Surrogate-model predictions

Compound & Functional & Remark & Result \\
\hline
Cmcm Pd3Te2 (010)/Pm-3m SrHg (110) interface & ML-r2SCAN+rVV10 & - & work of interfacial separation 1.86 J m⁻² \\
MgAl2O4 (001) (spinel structure)–Cu (111) interface & ML-r2SCAN+rVV10 & this method failed a lab check: a work of adhesion's change between two substrates & work of separation (WoS) 0.75 J m⁻² \\
Fm-3m Rh (100)/P42/mnm IrO2 (101) interface & ML-r2SCAN+rVV10 & - & work of interfacial separation 3.4 J m⁻² \\
Fd-3m TiW (110) [bcc (110)]/F-43m SiC (110) interface & ML-r2SCAN+rVV10 & this method failed a lab check: work of separation & work of interfacial separation 5.12 J m⁻² \\
P-6m2 WC (10-10)/Pnma ZrGe (001) interface & ML-r2SCAN+rVV10 & - & work of interfacial separation 2.85 J m⁻² \\
P63/mcm Y5Si3 (0001)/P63/mmc WSe2 (0001) interface & ML-r2SCAN+rVV10 & this method failed a lab check: work of separation & work of interfacial separation 1.06 J m⁻² \\
Pm-3m LuPd(100) on Pcca BiGaO3(100) & ML-r2SCAN+rVV10 & this method failed a lab check: work of separation & work of interfacial separation 3.62 J m⁻² \\
R-3m SrZrN2 (10-14)/Fd-3m ZnAl2S4 (110) interface & ML-r2SCAN+rVV10 & - & work of interfacial separation 0.91 J m⁻² \\
Pmn21 Cu2CdSiS4 (010)/P6/mmm Li3N (11-20) interface & ML-r2SCAN+rVV10 & - & work of interfacial separation 1.57 J m⁻² \\
P42/mnm MnF2 (100)/I222 Ag2BaSnS4 (001) interface & ML-r2SCAN+rVV10 & - & work of interfacial separation 0.47 J m⁻² \\
Im-3m K (111)/Fd-3m LaRu2 (100) interface & ML-r2SCAN+rVV10 & - & work of interfacial separation 1.01 J m⁻² \\
Fm-3m LaH2(111) on Pm-3m Ti3InN(111) & ML-r2SCAN+rVV10 & - & work of interfacial separation 2 J m⁻² \\
Cmcm Nb2B3 (010)/P-1 Ca2V2O7 (101) interface & ML-r2SCAN+rVV10 & this method failed a lab check: work of separation & work of interfacial separation 1.74 J m⁻² \\
Pm-3m Ni3Si (111)/P42/mbc SeO2 (100) interface & ML-r2SCAN+rVV10 & this method failed a lab check: work of separation & work of interfacial separation 0.79 J m⁻² \\
P-3m1 MgAl2C2(0001) on Pm-3m KZnF3(100) & ML-r2SCAN+rVV10 & - & work of interfacial separation 1.41 J m⁻² \\
Fd-3m YNi2(100) on I4/mmm ZrAl3(001) & ML-r2SCAN+rVV10 & - & work of interfacial separation 3.36 J m⁻² \\
P4/mmm TaRu (111)/Fddd TiSi2 (010) interface & ML-r2SCAN+rVV10 & - & work of interfacial separation 4.31 J m⁻² \\
I4/mcm Ni2B (101)/Fm-3m TiN (100) interface & ML-r2SCAN+rVV10 & - & work of interfacial separation 2.33 J m⁻² \\
P4/nmm TaMoN (001)/Cmcm TaB (001) interface & ML-r2SCAN+rVV10 & - & work of interfacial separation 3.22 J m⁻² \\
Fm-3m Au(100) on Fm-3m CdF2(110) & ML-r2SCAN+rVV10 & this method failed a lab check: work of separation & work of interfacial separation 0.8 J m⁻² \\
Ibam Ti6Ge5 (110)/P63/mmc Cr2AlC (0001) interface & ML-r2SCAN+rVV10 & - & work of interfacial separation 4.69 J m⁻² \\
Pm-3m SrMg (100)/C2/m TaAs2 (20-1) interface & ML-r2SCAN+rVV10 & - & work of interfacial separation 2.15 J m⁻² \\
P42/mnm CoGa3(001) on R-3m CuGaO2(01-12) & ML-r2SCAN+rVV10 & this method failed a lab check: work of separation & work of interfacial separation 1.38 J m⁻² \\
P42/nmc ZrO2 (100)/P3121 AlAsO4 (10-12) interface & ML-r2SCAN+rVV10 & - & work of interfacial separation 1.59 J m⁻² \\
Pm-3m LaPb3 (111)/Cmcm BaZnOS (110) interface & ML-r2SCAN+rVV10 & this method failed a lab check: work of separation & work of interfacial separation 1.08 J m⁻² \\
Pm-3m PrB6(111) on Pnma TiB(101) & ML-r2SCAN+rVV10 & - & work of interfacial separation 3.19 J m⁻² \\
I41md NbP(101) on P4/mmm CoPt(100) & ML-r2SCAN+rVV10 & - & work of interfacial separation 3.83 J m⁻² \\
P63/m Ti3Se4(10-10) on Fm-3m SrCl2(110) & ML-r2SCAN+rVV10 & this method failed a lab check: work of separation & work of interfacial separation 0.89 J m⁻² \\
Fm-3m Al(100) on P-3m1 SrMg2Sb2(0001) & ML-r2SCAN+rVV10 & this method failed a lab check: work of separation & work of interfacial separation 0.77 J m⁻² \\
Fm-3m Ag(111) on I4/mmm Ca4Bi2O(001) & ML-r2SCAN+rVV10 & this method failed a lab check: work of separation & work of interfacial separation 0.98 J m⁻² \\
Pm-3m HoHg (111)/P42/mnm GeO2 (101) interface & ML-r2SCAN+rVV10 & this method failed a lab check: work of separation & work of interfacial separation 3.76 J m⁻² \\
R-3m Bi(01-12) on I4/mcm W2B(101) & ML-r2SCAN+rVV10 & - & work of interfacial separation 2.42 J m⁻² \\